Estimated by a model fitted to DFT

## rhombohedral Y2C(0001) on antiperovskite Na3OCl(110)
ML-estimated r2SCAN+rVV10 results
remark: this method failed a lab check: work of separation
work of separation: 0.36 J/m²

## rhombohedral NiS(11-20) on β′-TaRu(101)
ML-estimated r2SCAN+rVV10 results
work of separation: 3.18 J/m²

## W-terminated WC(0001)–Cu(001) interface
ML-estimated r2SCAN+rVV10 results
remark: this method has passed no lab check, and failed one on pairs that react
work of separation: 4.48 J/m²

## fcc Pt(110) on L10 NbIr(101)
ML-estimated r2SCAN+rVV10 results
work of separation: 4.83 J/m²

## CrB-type NiB(010) on orthorhombic Rh2S3(010)
ML-estimated r2SCAN+rVV10 results
remark: this method failed a lab check: work of separation
work of separation: 1.65 J/m²

## R3m NiS(02-21) on Pm-3m TaIr3(100)
ML-estimated r2SCAN+rVV10 results
work of separation: 3.47 J/m²

## bcc V(100) on hexagonal TaS2(0001)
ML-estimated r2SCAN+rVV10 results
work of separation: 3.15 J/m²

## Pnma GdGaO3(100) on Ia-3 Tm2O3(110)
ML-estimated r2SCAN+rVV10 results
work of separation: 1.97 J/m²

## cubic HfRu(100) on tetragonal Y2BiO2(101)
ML-estimated r2SCAN+rVV10 results
work of separation: 2.18 J/m²

## hexagonal Ti(10-11) on L12 NbRh3(110)
ML-estimated r2SCAN+rVV10 results
work of separation: 5.58 J/m²

## β-Ta2N(0001) on PbFCl-type BaHCl(001)
ML-estimated r2SCAN+rVV10 results
remark: this method failed a lab check: work of separation
work of separation: 0.73 J/m²

## tetragonal Ca4As2O(001) on zircon-type HfSiO4(110)
ML-estimated r2SCAN+rVV10 results
work of separation: 0.6 J/m²